Crystal & Symmetry & Case & Theory & Remark & Result \\
\hline
Mn5Ga4S & I4/m & (001) surface & ML-r2SCAN+rVV10 & - & E_vac − EF 4.40 eV \\
NaS7SiY3 & P2221, No. 17 & Y_Na defect & ML-DD-RSH-CAM & further charges may be stable & (0/+) thermodynamic transition level above the valence band edge 3.45 eV \\
63.9Ta2O5·26.2WO3·9.8GeO2 glass & - & - & ML-r2SCAN+rVV10 & a learned potential made the glass & material density 6.86 g/cm^3 \\
CoCr2O4(100) on top of PtSi(011) & - & - & ML-r2SCAN+rVV10 & this method failed a lab check & W_sep 2.35 J/m² \\
Sr0.58Si0.42O1.316N0.069 glass & - & - & ML-r2SCAN meta-GGA & a learned potential made the glass & formation energy per atom -3.08 eV atom⁻¹ \\
Ge3Se7 & P-1, No. 2 & (011) facet & ML-r2SCAN+rVV10 & - & E_surf 0.16 J/m² \\
Cu2MgNb2O8 & C2/m, No. 12 & - & ML-HSE06 hybrid DFT & - & electronic dielectric constant 4.19 \\
AlC2NSi2 & Cmc21, No. 36 & (310) facet & ML-r2SCAN meta-GGA & - & E_vac − E_VBM 5.39 eV \\
Ba3K3Nb2O12Ta & P-3m1, No. 164 & - & ML-r2SCAN+rVV10 & - & estimated bandgap energy 2.98 eV \\
31.4In2O3-30.7SnO2-14.6Ta2O5-23.4WO3 glass (mol%) & - & - & ML-r2SCAN+rVV10 & a learned potential made the glass & modulus of elasticity in tension 96 GPa \\
CuGaSTe & Cc, No. 9 & (010) facet, from the bulk band edges & ML-HSE06 hybrid DFT & - & E_vac − E_VBM 5.49 eV \\
Mo5Si3 on InGaP2(001) & - & - & ML-r2SCAN with HSE06 band edges & this method failed a lab check & electron injection barrier 0.82 eV \\
Al0.68Zr0.32O0.571N0.726 glass & - & - & ML-r2SCAN meta-GGA & a learned potential made the glass & static dielectric constant ε0 15.8 \\
76.3MgO-15.6Al2O3-8.1SiO2 glass (mol%) & - & - & ML-r2SCAN meta-GGA & a learned potential made the glass & estimated bandgap with tail states 3.62 eV \\
Ba3V2Si2 & P-3m1 & - & ML-r2SCAN meta-GGA & - & bulk modulus 21.0 GPa \\
37In2O3-54.8SnO2-8.2WO3 glass (mol%) & - & - & ML-r2SCAN+rVV10 & a learned potential made the glass & material density 6.80 g/cm^3 \\
GaP/AlAs0.25Sb0.75 on In0.625Al0.375As(001) & - & - & ML-HSE06+SOC & this method failed a lab check & valence-band offset (GaP minus AlAs0.25Sb0.75) -0.17 eV \\
Nb2O11Sr6 & P-1, No. 2 & - & ML-r2SCAN meta-GGA & - & electron effective mass m* 1.51 m0 \\
GeO16Ti7 & Immm, No. 71 & - & ML-r2SCAN meta-GGA & - & average LTC at 300 K excluding isotope scattering, from r2SCAN Boltzmann transport calculations 4.9 W m-1 K-1 \\
GeHfSe3 & R-3, No. 148 & - & ML-r2SCAN meta-GGA & - & mh* 0.56 m0 \\
CsNaO6V2 & C2/c, No. 15 & Y_Na defect & ML-r2SCAN with HSE06 band edges & further charges may be stable & (0/+) thermodynamic transition level above the valence band edge 4.07 eV \\
Ca5In2Sb6 & Pbam & - & ML-HSE06 hybrid DFT & - & estimated bandgap energy 0.54 eV \\
KCTeO3F3 (2L) & - & - & ML-r2SCAN+rVV10 & this method failed a lab check & work of separation W_sep 0.241 J/m² \\
N6Re3Th2 & Cm, No. 8 & - & ML-r2SCAN meta-GGA & - & estimated bandgap energy 0.07 eV \\